# Surrogate-model predictions for known or invented materials

[ML-r2SCAN+rVV10] cubic AuZn (111) on a monoclinic In₂Ge₂O₇ (110) substrate (remark: this method failed a lab check): work of separation = 1.24 J/m²
[ML-r2SCAN+rVV10] rhombohedral IrF₃ (101̄4) on an orthorhombic ScAlN₂ (010) [wurtzite (10-10)] substrate, coincidence cell 2 (remark: this method failed a lab check): work of separation = 3.29 J/m²
[ML-r2SCAN+rVV10] cubic Mg₂Ge (111) on a trigonal SiO₂ (101̄0) substrate, coincidence cell 2 (remark: this method failed a lab check): work of separation = 1.95 J/m²
[ML-r2SCAN+rVV10] cubic PbS (111) on an orthorhombic InS (010) substrate (remark: this method failed a lab check): work of separation = 0.28 J/m²
[ML-r2SCAN+rVV10] rutile IrO₂ (110) on a bcc Li (110) substrate (remark: this method failed a lab check): work of separation = 4.00 J/m²
[ML-r2SCAN+rVV10] Fm-3m Au(111) on Pnma MoO3(100) (remark: this method failed a lab check): work of separation = 0.44 J/m²
[ML-r2SCAN+rVV10] rhombohedral LiPb (101̄1) on a cubic TiN (100) substrate (remark: this method failed a lab check): work of separation = 1.02 J/m²
[ML-r2SCAN+rVV10] rhombohedral KYS₂ (0001) on a monoclinic NbAs₂ (001) substrate (remark: this method failed a lab check): work of separation = 0.48 J/m²